rhombohedral PuPtH6 (space group No. 166); ML-r²SCAN; predicted band gap: 0.00 eV
tetragonal Ca2Ir4InGe3 (space group No. 115); ML-r²SCAN; predicted band gap: 0.00 eV